Neural-network predictions (not first-principles results).

ML-r²SCAN run on a-SiO2/(Be,Mg)O_x/a-HfO2 (Be:Mg = 50:50 in the interlayer) (remark: a learned potential made the glass; this method failed a lab check; the HfO2 is largely crystalline) finished: threshold shift = -0.148 V
ML-r²SCAN run on amorphous SiO2/HfO2 with an oxide layer of 75% B and 25% Ta (remark: a learned potential made the glass; this method failed a lab check; the HfO2 is largely crystalline) finished: threshold shift = -0.218 V
ML-r²SCAN run on amorphous SiO2/HfO2 with an oxide layer of 75% P and 25% La (remark: a learned potential made the glass; this method failed a lab check; the HfO2 is largely crystalline) finished: threshold shift = -0.541 V
ML-r²SCAN run on a-SiO2/(Sr,Dy)O_x/a-HfO2 (Sr:Dy = 75:25 in the interlayer) (remark: a learned potential made the glass; this method failed a lab check; the HfO2 is largely crystalline) finished: threshold shift = -1.004 V